Estimates, from a fitted model

For each compound: ML-estimated lattice parameter a [Angstrom]; ML-estimated melting point [K]; ML-estimated thermal conductivity κ [W/(cm K)]; ML-estimated Debye temperature [K]
La5Co2Si6 (R-3m): 7.10 1613 0.019 320
Li0.28Ag0.72GaSe2 (I-42d): 6.049 1076 0.0074 210
TiSm2Be2O7 (P-421m): 7.80 1909 0.024 540
Sc2GaO2Pt5 (P4/mbm): 7.74 1723 0.15 270
RbMo3F7 (P-31c): 8.43 898 0.015 220
FePbSeF (P4/nmm): 4.062 1085 0.016 180
FeB2C2 (P4/mbm): 3.854 1818 0.34 850
K2LiNiF6 (Fm-3m): 6.094 980 0.023 370
Rb2Cl6S (Fm-3m): 10.17 769 0.008 180
NiBe0.9Bi0.1 (P63/mmc): 6.040 1553 0.32 470
NdOs4Se12 (Im-3): 9.94 1432 0.020 230
Ba3Gd2P6H6O18 (R-3): 8.19 1133 0.020 350
GaCo2O4 (Fd-3m): 8.14 2108 0.09 540
Ti3Pb (Pm-3n): 5.438 1614 0.051 240
CuV1.19Ti0.81Se4 (Fd-3m): 9.86 1261 0.012 270
Ni5BPd4 (P4/mmm): 5.396 1415 0.60 350
Sr2HN (R-3m): 5.278 1412 0.028 320
Zn6Te3Br2O12 (P42/mbc): 8.85 1191 0.015 270
NiFeCrCoSb (Pm-3m): 3.921 1278 0.11 290
Zr6Co7Si16 (Fm-3m): 6.71 1817 0.15 540
Te0.94W0.06O2 (P43212): 6.38 996 0.020 240
LaMnGeH (P4/nmm): 4.314 1347 0.030 310
SmSb0.4Te1.6 (P4/nmm): 4.577 1651 0.08 210
MnFeNiAl (Fm-3m): 5.812 1553 0.11 430